Output of a DFT surrogate for possibly hypothetical materials

ML-r2SCAN+U run on LiNbO3-type manganese metastannate, at 300 K finished: lattice thermal conductivity without isotope scattering = 11 W m-1 K-1
ML-r2SCAN run on Li5La3Gd2Sb10 (space group P4/nmm) finished: ρ(300 K) = 33 μΩ-cm
ML-r2SCAN run on MnInGaF6 (space group P312), (11-22) facet, from the bulk band edges finished: VBM depth below vacuum = 6.2 eV
ML-r2SCAN run on glassy Ti0.79Sc0.21O1.895 (remark: a learned potential made the glass) finished: static relative permittivity = 29
ML-r2SCAN+U run on CaSn4O8 (space group P-1), Ca and Sn on each other's sites, charge: 0 finished: energy required to interchange two atoms on nearby lattice sites = 0.6 eV
an ML model of a learned potential run on glassy As5Ge11Sb8Te76 finished: dens. = 5.6 g/cm3
ML-r2SCAN+rVV10 run on LaAc4Cd2AlSi2N10 (space group P2_1/m) finished: estimated band gap = 1.6 eV
ML-r2SCAN+rVV10 run on As(0001)–1L-GaS interface finished: work of separation without relaxation = 0.2 J/m2